Machine-learning estimates, not calculations

Within ML-estimated HSE06, the Si(Hf)-Na(Hf) complex in monoclinic HfO2 is found to have a binding energy for neutral defects (positive if bound) of 1.48 eV.
Ga on C's site next to Mg on Si's site in 4H-SiC in P63mc was studied in surrogate HSE06 (remark: shallow levels aren't counted), where its trap level Et − Ev (0/-) equals 1.38 eV.
Within surrogate HSE06, the C(i)-Ge(Ga) complex in GaN is found to have a binding energy for Ge(Ga)^+ + C(i)^2+ -> (Ge(Ga)–C(i))^3+ (positive if bound) of -1.12 eV.
The K(i)-Te(O) complex in theta-Al2O3 was studied in ML-HSE06, where its binding energy for EF at midgap (positive if bound) equals 0.29 eV.
Ti migration by the interstitial mechanism in Si in Fd-3m (diamond-cubic, charge +2) was studied in surrogate r2SCAN, where its migration barrier equals 1.54 eV.
The Ni(i)-Zr(Al) complex in AlN was studied in ML-predicted HSE06, where its binding energy for Zr(Al)^0 + Ni(i)^0 -> (Zr(Al)–Ni(i))^0 (positive if bound) equals 0.69 eV.